Estimated by a model fitted to DFT

Ca(110)/AuSn(101̄1) by ML-predicted r2SCAN+rVV10 → interfacial work of separation 2.49 J m⁻²
CaBr₂(100)/ZnV₂O₆(101̄) by ML-predicted r2SCAN+rVV10 → interfacial work of separation 0.39 J m⁻²
As(0001)/CaPtO₃(010) by ML-predicted r2SCAN+rVV10 (remark: this method failed a lab check: work of separation) → interfacial work of separation 0.9 J m⁻²
P63/mmc Ti(0001) on P42/n Nb3Si(100) by ML-predicted r2SCAN+rVV10 → interfacial work of separation 4.44 J m⁻²
Ta₂Ni(110)/ErNiSb(110) by ML-predicted r2SCAN+rVV10 (remark: this method failed a lab check: work of separation) → interfacial work of separation 3.37 J m⁻²
SiC₂N₄(100)/MgTa₂O₆(100) by ML-predicted r2SCAN+rVV10 → interfacial work of separation 2.12 J m⁻²
Ag₂BaSnS₄(001)/CaIr₂P₂(101̄0) by ML-predicted r2SCAN+rVV10 → interfacial work of separation 1.24 J m⁻²
Tl(0001) on Nb-ended Nb2AlC(0001) (211 MAX structure) by ML-predicted r2SCAN+rVV10 (remark: this method has passed no lab check, and failed one on pairs that react) → interfacial work of separation 2.4 J m⁻²
TiN(100)/XeF₂(101) by ML-predicted r2SCAN+rVV10 (remark: this method failed a lab check: work of separation) → interfacial work of separation 3.45 J m⁻²
F-43m ScPtSb(100) on Fm-3m MgSe(100) by ML-predicted r2SCAN+rVV10 → interfacial work of separation 0.94 J m⁻²
Pt₂Ge₃(100)/YB₂(101̄1) by ML-predicted r2SCAN+rVV10 → interfacial work of separation 2.79 J m⁻²
TiSi(001)/SrNiF₆(101̄0) by ML-predicted r2SCAN+rVV10 (remark: this method failed a lab check: work of separation) → interfacial work of separation 2.98 J m⁻²
Cr(100)/RuB₂(001) by ML-predicted r2SCAN+rVV10 → interfacial work of separation 4.52 J m⁻²
Cmcm ScGe(001) on Fm-3m Co2MnGa(100) by ML-predicted r2SCAN+rVV10 → interfacial work of separation 3.38 J m⁻²
Au(001) coating on Al₂O₃(011̄2) (corundum type) by ML-predicted r2SCAN+rVV10 (remark: this method failed a lab check: a work of adhesion's change between two substrates) → interfacial work of separation 0.87 J m⁻²
Ge(111)/BaNiF₆(112̄0) by ML-predicted r2SCAN+rVV10 → interfacial work of separation 1.76 J m⁻²
I-4 Ni3P(100) on Im-3m Mo(100) by ML-predicted r2SCAN+rVV10 → interfacial work of separation 5.14 J m⁻²
P63/mmc VP(10-10) on Pna21 ZnCl2(010) by ML-predicted r2SCAN+rVV10 (remark: this method failed a lab check: work of separation) → interfacial work of separation 0.89 J m⁻²
TbHg(110)/ZrMo₂(100) by ML-predicted r2SCAN+rVV10 → interfacial work of separation 3.12 J m⁻²
ZrC(100)/PtIn₂(111) by ML-predicted r2SCAN+rVV10 → interfacial work of separation 1.37 J m⁻²
Ga(010) on Al-ended Ti2AlC(0001) (211 MAX structure) by ML-predicted r2SCAN+rVV10 (remark: this method has passed no lab check, and failed one on pairs that react) → interfacial work of separation 2.01 J m⁻²
ThN(100)/Ti(0001) by ML-predicted r2SCAN+rVV10 → interfacial work of separation 2.96 J m⁻²
TiSi₂(010) (Fddd)/Ca₃BN₃(110) by ML-predicted r2SCAN+rVV10 (remark: this method failed a lab check: work of separation) → interfacial work of separation 1.75 J m⁻²
Fd-3m LiZn(110) on Fm-3m NbN(100) by ML-predicted r2SCAN+rVV10 → interfacial work of separation 1.55 J m⁻²